Estimated by a model fitted to DFT

Within surrogate r2SCAN, the -2 state of W_Zn bound to a nearest-neighbour Zn vacancy in ZnS (zinc-blende) is found to have a diffusion barrier of 1.77 eV. Within ML-estimated r2SCAN, I in interstitial configuration, q = -1 in wurtzite AlN is found to have a migration barrier of 1.22 eV. Y(i) in the +1 charge state in Si (space group Fd-3m) (diamond-cubic) was studied in ML-predicted HSE06, where its migration barrier equals 1.68 eV. Migration of interstitial Si in Al2O3 (space group R-3c) (corundum, charge +2) was studied in estimated r2SCAN, where its hopping barrier for long-range diffusion equals 2.61 eV. Zn on interstitial sites, q = +1 in HfSiO4 (space group I41/amd) (zircon-type) was studied in ML-estimated r2SCAN, where its migration barrier equals 0.15 eV. Within ML-estimated HSE06, the 0 state of diffusing Fe interstitials in GaAs (zinc-blende) is found to have a migration barrier of 0.51 eV. Mo(i), q = +2 in zinc-blende InP was studied in ML-HSE06, where its hopping barrier for long-range diffusion equals 1.35 eV. Diffusing Y interstitials [+3] in SiC (3C) was studied in estimated HSE06, where its migration energy equals 2.93 eV. Within surrogate r2SCAN, N hopping via vacancies in Al (space group Fm-3m) (fcc, on Al's site, paired with a vacancy of Al) is found to have a migration energy of 1.64 eV. Vacancy-mediated N_W (V_W partner) in bcc W was studied in ML-r2SCAN, where its migration barrier equals 1.91 eV. Within ML-r2SCAN, Pt migration by the interstitial mechanism in ZnO (space group P63mc) (wurtzite, charge +3) is found to have an activation energy for migration of 1.07 eV. Within ML-predicted r2SCAN, C on interstitial sites carrying total charge -2 in Si3N4 (β-phase) is found to have a migration enthalpy of 1.05 eV. Within ML-estimated HSE06, vacancy-mediated oxygen diffusion in ZnTe (space group F-43m) (zinc-blende, on Te's site, paired with a vacancy of Te, charge 0) is found to have a migration energy of 2.1 eV. Within ML-r2SCAN, the Be_Zr-V_Zr pair in charge state -6 in tetragonal ZrO2 is found to have a diffusion barrier of 2.23 eV. Within estimated HSE06, the 0 state of the interstitial Ge atom in TiO2 (anatase) is found to have a migration energy of 1.05 eV. Sc on interstitial sites, q = +3 in HfO2 (monoclinic) was studied in surrogate r2SCAN, where its migration energy equals 2.47 eV.